Estimates for ideal, clean interfaces

tetragonal Ti5Si4(101)/cubic LuPd(100) interface / ML-r2SCAN+rVV10 / ideal work of separation (W_sep) 3.28 J m-2